# Surrogate-model predictions for known or invented materials (not simulated directly)

[ML-r2SCAN+U] triclinic Ba3Rh2WO9 in P1: elastic constant C11 = 215 GPa